cubic FeCo(110)/tin selenide (100) (Pnma) by ML-r²SCAN+rVV10 (remark: this method failed a lab check) → work of separation (WoS) 1.56 J m-2
trigonal tin disulfide (0001)/δ-Ni2Si(101) by ML-r²SCAN+rVV10 (remark: this method failed a lab check) → work of separation (WoS) 1.63 J m-2
trigonal praseodymium oxysulfide (0001)/Heusler Co2MnSn(111), coincidence cell 3 by ML-r²SCAN+rVV10 (remark: this method failed a lab check) → work of separation (WoS) 2.11 J m-2
P-3m1 MgBr2(0001) on I-42d CuAlTe2(110) by ML-r²SCAN+rVV10 (remark: this method failed a lab check) → work of separation (WoS) 0.14 J m-2